cubic TmAu(110) on orthorhombic Ca$_3$VN$_3$(100)
functional: ML-r2SCAN+rVV10 with HSE06 band edges
remark: this method failed a lab check; 4f levels left out
n-type Schottky barrier height: 0.76 eV

InGaAs (In fraction 0.125)/In$_{0.1875}$Al$_{0.75}$Ga$_{0.0625}$P heterojunction, (001) orientation, at the in-plane lattice constant of GaAs
functional: ML-HSE06+SOC
remark: this method failed a lab check
valence band lineup (In$_{0.125}$Ga$_{0.875}$As measured from In$_{0.1875}$Al$_{0.75}$Ga$_{0.0625}$P): 0.87 eV

ZnCdSe (Zn fraction 0.625)/GeSn (Sn fraction 0.03125) heterojunction, (001) orientation, at the in-plane lattice constant of ZnSe
functional: ML-HSE06+SOC
remark: this method failed a lab check
conduction band lineup (Ge$_{0.96875}$Sn$_{0.03125}$ measured from Zn$_{0.625}$Cd$_{0.375}$Se): 0.17 eV

calcium copper germanide Ca$_6$Cu$_3$Ge$_5$ (Cm), Ca–Cu exchange defect, charge: 0
functional: ML-r2SCAN
formation energy of a pair of neighbouring anti-site defects: 2.01 eV